{"compound": "Cu3Mg on amorphous Al2O3 with 2 O/nm² between them", "method": "ML-r²SCAN", "remark": "a learned potential made the glass", "unrelaxed Wad [J m-2]": 2.4}
{"compound": "largely disordered OsHf/a-HfO2 interface", "method": "ML-r²SCAN", "remark": "a learned potential made the glass", "unrelaxed Wad [J m-2]": 4.3}
{"compound": "largely disordered AuZr on amorphous HfO2 with 2 O/nm² between them", "method": "ML-r²SCAN", "remark": "a learned potential made the glass", "unrelaxed Wad [J m-2]": 3.8}
{"compound": "Ir3Pd/a-SiO2 interface", "method": "ML-r²SCAN", "remark": "a learned potential made the glass", "unrelaxed Wad [J m-2]": 0.5}
{"compound": "Ti3Ga on amorphous Al2O3", "method": "ML-r²SCAN", "remark": "a learned potential made the glass", "unrelaxed Wad [J m-2]": 2.6}
{"compound": "Ti3Cd on amorphous HfO2", "method": "ML-r²SCAN", "remark": "a learned potential made the glass", "unrelaxed Wad [J m-2]": 2.9}
{"compound": "Ru/a-HfSiO4 interface, with 2 interfacial O atoms per nm²", "method": "ML-r²SCAN", "remark": "a learned potential made the glass", "unrelaxed Wad [J m-2]": 1.1}
{"compound": "largely disordered LuNi/a-Al2O3 interface", "method": "ML-r²SCAN", "remark": "a learned potential made the glass", "unrelaxed Wad [J m-2]": 4.2}
{"compound": "AlV/a-ZrO2 interface", "method": "ML-r²SCAN", "remark": "a learned potential made the glass", "unrelaxed Wad [J m-2]": 2.2}
{"compound": "Ir3Cd on amorphous Al2O3 with 7 O/nm² between them", "method": "ML-r²SCAN", "remark": "a learned potential made the glass", "unrelaxed Wad [J m-2]": 2.2}
{"compound": "BiMo/a-HfO2 interface", "method": "ML-r²SCAN", "remark": "a learned potential made the glass", "unrelaxed Wad [J m-2]": 0.2}
{"compound": "crystalline W3Ru/a-ZrO2 interface, with 7 interfacial O atoms per nm²", "method": "ML-r²SCAN", "remark": "a learned potential made the glass", "unrelaxed Wad [J m-2]": 2.6}
{"compound": "crystalline Cd3Au/a-Al2O3 interface", "method": "ML-r²SCAN", "remark": "a learned potential made the glass", "unrelaxed Wad [J m-2]": 0.6}
{"compound": "crystalline WTiN2/a-HfO2 interface", "method": "ML-r²SCAN", "remark": "a learned potential made the glass", "unrelaxed Wad [J m-2]": 2.4}
{"compound": "V3Ta/a-HfSiO4 interface", "method": "ML-r²SCAN", "remark": "a learned potential made the glass", "unrelaxed Wad [J m-2]": 2.4}
{"compound": "AuV/a-Al2O3 interface", "method": "ML-r²SCAN", "remark": "a learned potential made the glass", "unrelaxed Wad [J m-2]": 1.1}
{"compound": "AuRe/a-Al2O3 interface, with 4.5 interfacial O atoms per nm²", "method": "ML-r²SCAN", "remark": "a learned potential made the glass", "unrelaxed Wad [J m-2]": 1.9}
{"compound": "crystalline MoZrN2/a-HfSiO4 interface", "method": "ML-r²SCAN", "remark": "a learned potential made the glass", "unrelaxed Wad [J m-2]": 1.6}
{"compound": "crystalline AlOs/a-ZrO2 interface", "method": "ML-r²SCAN", "remark": "a learned potential made the glass", "unrelaxed Wad [J m-2]": 2.9}
{"compound": "crystalline Nb3TiC4/a-HfO2 interface", "method": "ML-r²SCAN", "remark": "a learned potential made the glass", "unrelaxed Wad [J m-2]": 1.6}
{"compound": "crystalline Hf3MoC4/a-HfO2 interface, with 4.5 interfacial O atoms per nm²", "method": "ML-r²SCAN", "remark": "a learned potential made the glass", "unrelaxed Wad [J m-2]": 3.6}
{"compound": "crystalline PdRe/a-ZrO2 interface, with 7 interfacial O atoms per nm²", "method": "ML-r²SCAN", "remark": "a learned potential made the glass", "unrelaxed Wad [J m-2]": 2.3}
{"compound": "Ta3Ca/a-HfSiO4 interface", "method": "ML-r²SCAN", "remark": "a learned potential made the glass", "unrelaxed Wad [J m-2]": 2.2}
{"compound": "crystalline Cd3WC4/a-ZrO2 interface, with 4.5 interfacial O atoms per nm²", "method": "ML-r²SCAN", "remark": "a learned potential made the glass", "unrelaxed Wad [J m-2]": 2.9}
{"compound": "crystalline Al3Mo on amorphous ZrO2", "method": "ML-r²SCAN", "remark": "a learned potential made the glass", "unrelaxed Wad [J m-2]": 2.1}
{"compound": "Co3Al/a-SiO2 interface", "method": "ML-r²SCAN", "remark": "a learned potential made the glass", "unrelaxed Wad [J m-2]": 0.9}
{"compound": "largely disordered Mg3Rh/a-ZrO2 interface, with 2 interfacial O atoms per nm²", "method": "ML-r²SCAN", "remark": "a learned potential made the glass", "unrelaxed Wad [J m-2]": 3.5}
{"compound": "BiNb/a-SiO2 interface", "method": "ML-r²SCAN", "remark": "a learned potential made the glass", "unrelaxed Wad [J m-2]": 0.0}
{"compound": "Y3Ga on amorphous ZrO2", "method": "ML-r²SCAN", "remark": "a learned potential made the glass", "unrelaxed Wad [J m-2]": 4.4}
{"compound": "crystalline CuRh/a-ZrO2 interface, with 7 interfacial O atoms per nm²", "method": "ML-r²SCAN", "remark": "a learned potential made the glass", "unrelaxed Wad [J m-2]": 2.0}
{"compound": "crystalline Ti3ZrC4 on amorphous HfO2", "method": "ML-r²SCAN", "remark": "a learned potential made the glass", "unrelaxed Wad [J m-2]": 1.8}
{"compound": "Au3Sn/a-SiO2 interface", "method": "ML-r²SCAN", "remark": "a learned potential made the glass", "unrelaxed Wad [J m-2]": 0.1}